Rough figures, taken from calculations and perturbed at random

formula; system; functional; transition level above valence band (-2/-3) [eV]
ferroelectric orthorhombic HfO2; complex of Ti substituting for Hf and Si substituting for Hf; approximate hybrid DFT (HSE06); 5.25